Machine-learning estimates for known or invented materials (not calculations)

[ML-r2SCAN with HSE06's shift] glassy Sn–In–Si–O (23.4 at.% Sn, 6.9 at.% In, 4.1 at.% Si and 65.5 at.% O) (remark: a learned potential made the glass; this method failed a lab check): predicted Tauc gap = 2.44 eV
[ML-HSE06+SOC] Al0.125Ga0.875As0.9375P0.0625/Al0.375In0.625P, pseudomorphic on GaAs(110) (remark: this method failed a lab check): electron barrier from the first layer into the second = 0.07 eV